Estimated by a model fitted to DFT

formula, symmetry, case, method, remark, result
monoclinic ZrO2, -, Mo(Zr) diffusing via V(Zr) [-2], surrogate r2SCAN, -, kinetic barrier to long-range diffusion 3.2 eV
wurtzite GaN, -, single Ta atom replacing Ga next to a vacancy on the Ga sublattice, estimated HSE06, -, charge-conserving binding energy for Ta_Ga(+2) + v_Ga(-2) → Ta_Ga–v_Ga(0) 2.71 eV
4H-SiC, P63mc, Pd on the Si sublattice as a nearest neighbour of substitutional O on the C site, surrogate HSE06, shallow levels aren't counted, distance of the +1/0 level below the conduction band 1.98 eV
m-HfO2, -, calcium replacing a hafnium atom paired with interstitial cobalt, ML-HSE06, -, complex binding energy for total charge +1 2.08 eV
α-quartz SiO2, P3221, "nearest-neighbor pair of an O interstitial and an extra, interstitial Cr atom", ML-estimated HSE06, -, fixed-charge binding energy for Cr_i(+1) + O_i(0) → Cr_i–O_i(+1) 2.47 eV
α-Al2O3, -, one Mn atom in an interstitial position in the first coordination shell of interstitial Be, ML-predicted HSE06, shallow levels aren't counted, location of ε(+5/+4) above the valence band edge 1.22 eV
HfZrO4, Pc, "Cd_Hf substitution paired with a Ga atom occupying a Zr site, an ordered alloy", estimated HSE06, shallow levels aren't counted, energy of the 0/-1 transition above the valence band top 1 eV
wurtzite AlN, No. 186, interstitial vanadium adjacent to B at the Al position, ML-estimated HSE06, -, association energy for (B_Al–vanadium_i)^{-} formed from B_Al^{0} + vanadium_i^{-} (positive if bound) 1.5 eV
zinc-blende GaAs, -, complex of Si at a Ga site and interstitial Co, ML-HSE06, -, "energy lowering upon pairing, Si_Ga(+1) + Co_i(+1) + 2 e⁻ → Si_Ga–Co_i(0) -0.2 eV"